Learned estimates of DFT results for materials that may not exist:

Within ML-r2SCAN, tetragonal chromium vanadium silicide CrV2Si (P42/mmc, No. 131) is found to have a predicted energy gap of 0.0 eV.

Within ML-r2SCAN+rVV10, cubic ordered Al1.5Ga0.5TlPS2 (Fm-3, No. 202) is found to have a predicted energy gap of 1.5 eV.

tetragonal Ta8SbSe (P4, No. 75) was studied in ML-r2SCAN, where its predicted energy gap equals 0.0 eV.

Within ML-r2SCAN, rhombohedral strontium platinum germanide Sr2Pt3Ge2 (R3m, No. 160) is found to have a predicted energy gap of 0.0 eV.

tetragonal rubidium americium oxide Rb4AmO4 (P-4, No. 81) was studied in ML-r2SCAN, where its predicted energy gap equals 0.4 eV.

Within ML-r2SCAN, orthorhombic Ti5NiMo6 intermetallic (Immm, No. 71) is found to have a predicted energy gap of 0.0 eV.

Within ML-r2SCAN, hexagonal Hf4AlSiC2 (P-6m2, No. 187) is found to have a predicted energy gap of 0.0 eV.

trigonal yttrium scandium arsenide Y2ScAs3 (P-3m1, No. 164) was studied in ML-r2SCAN, where its predicted energy gap equals 0.0 eV.